Properties predicted by machine learning.

When La4GeTeS2 (P2/m, no. 10) is calculated with ML-r²SCAN+rVV10, the resistivity times mean free path along worst axis is 31.5 ×10⁻¹⁶ Ω m².
When Al6PtMg2 (P-3m1, no. 164) is calculated with ML-r2SCAN, the resistivity times mean free path along worst axis is 16.6 ×10⁻¹⁶ Ω m².
When Ga2Mg12GeSb9 (P-4m2, no. 115) is calculated with ML-r2SCAN, the resistivity times mean free path along worst axis is 245 ×10⁻¹⁶ Ω m².
When TaNb2B6 (P6/mmm) is calculated with ML-r2SCAN, the resistivity times mean free path along worst axis is 7.3 ×10⁻¹⁶ Ω m².
We ran ML-r2SCAN on Au3Sr2Si6 (P-62m, no. 189) and found that its resistivity times mean free path along worst axis is 41.8 ×10⁻¹⁶ Ω m².
When PdBa2As3 (Fmmm, no. 69) is calculated with ML-r²SCAN+rVV10, the resistivity times mean free path along worst axis is 94 ×10⁻¹⁶ Ω m².
When Mg16PdPt4Au (C2/m) is calculated with ML-r2SCAN, the resistivity times mean free path along worst axis is 16.2 ×10⁻¹⁶ Ω m².
We ran ML-r²SCAN+rVV10 on Bi2SbGe (R-3m, no. 166) and found that its resistivity times mean free path along worst axis is 8.7 ×10⁻¹⁶ Ω m².
We ran ML-r2SCAN on Fe2Sn2Ba2As4O (I4/mmm, no. 139) and found that its resistivity times mean free path along worst axis is 179 ×10⁻¹⁶ Ω m².
We ran ML-r2SCAN on Rh2Cu7Ca3 (P4_2/m, no. 84) and found that its resistivity times mean free path along worst axis is 24.7 ×10⁻¹⁶ Ω m².
When InCuY2 (P4/mmm, no. 123) is calculated with ML-r2SCAN, the resistivity times mean free path along worst axis is 17.3 ×10⁻¹⁶ Ω m².
We ran ML-r2SCAN on Ti2TaC2 (P-3m1) and found that its resistivity times mean free path along worst axis is 15.8 ×10⁻¹⁶ Ω m².
We ran ML-r2SCAN on Cu7Y3CaSi (R3, no. 146) and found that its resistivity times mean free path along worst axis is 28.6 ×10⁻¹⁶ Ω m².
We ran ML-r2SCAN on MoHf2 (P4/mmm, no. 123) and found that its resistivity times mean free path along worst axis is 13.7 ×10⁻¹⁶ Ω m².
We ran ML-r2SCAN on CdAg5Li6 (C2/m, no. 12) and found that its resistivity times mean free path along worst axis is 13.2 ×10⁻¹⁶ Ω m².
When GaCr2Co3 (Cmmm, no. 65) is calculated with ML-r2SCAN, the resistivity times mean free path along worst axis is 28.4 ×10⁻¹⁶ Ω m².
When La2NiIrCo4 (Amm2) is calculated with ML-r2SCAN, the resistivity times mean free path along worst axis is 47.4 ×10⁻¹⁶ Ω m².
When Y8Nb6Al6Zn4GeRh2 (P1) is calculated with ML-r2SCAN, the resistivity times mean free path along worst axis is 48.1 ×10⁻¹⁶ Ω m².
When Pd2In24N (P-4n2) is calculated with ML-r2SCAN, the resistivity times mean free path along worst axis is 22.9 ×10⁻¹⁶ Ω m².
We ran ML-r2SCAN on CoCr2N (Pnma, no. 62) and found that its resistivity times mean free path along worst axis is 51 ×10⁻¹⁶ Ω m².
We ran ML-r2SCAN on CaV2As2 (I4/mmm) and found that its resistivity times mean free path along worst axis is 54 ×10⁻¹⁶ Ω m².
When Sr2Ga4Cu2NiPd (I4/mmm) is calculated with ML-r2SCAN, the resistivity times mean free path along worst axis is 24.3 ×10⁻¹⁶ Ω m².
We ran ML-r2SCAN on TiZn10GeRu4Rh4 (C2/m, no. 12) and found that its resistivity times mean free path along worst axis is 27.3 ×10⁻¹⁶ Ω m².
We ran ML-r2SCAN on Ti9Te4Ir21Pd7 (P4mm) and found that its resistivity times mean free path along worst axis is 104 ×10⁻¹⁶ Ω m².
When Pt18Co3Zn5Mn7 (P-1, no. 2) is calculated with ML-r2SCAN, the resistivity times mean free path along worst axis is 27.1 ×10⁻¹⁶ Ω m².
We ran ML-r2SCAN on TcO2Te (Imma, no. 74) and found that its resistivity times mean free path along worst axis is 106 ×10⁻¹⁶ Ω m².
We ran ML-r2SCAN on RhIrGa6Nb4Sc4 (Pmm2, no. 25) and found that its resistivity times mean free path along worst axis is 44.4 ×10⁻¹⁶ Ω m².
We ran ML-r2SCAN on Pt3P4 (P1) and found that its resistivity times mean free path along worst axis is 150 ×10⁻¹⁶ Ω m².
We ran ML-r2SCAN on CuFe (C2/m, no. 12) and found that its resistivity times mean free path along worst axis is 11.1 ×10⁻¹⁶ Ω m².
We ran ML-r2SCAN on Zn5Rh6Cr (Cmmm, no. 65) and found that its resistivity times mean free path along worst axis is 17.6 ×10⁻¹⁶ Ω m².
When Al2Zn4Ba3 (C2/m, no. 12) is calculated with ML-r2SCAN, the resistivity times mean free path along worst axis is 42.8 ×10⁻¹⁶ Ω m².
We ran ML-r2SCAN on AuAg6Si (C2/m, no. 12) and found that its resistivity times mean free path along worst axis is 16.2 ×10⁻¹⁶ Ω m².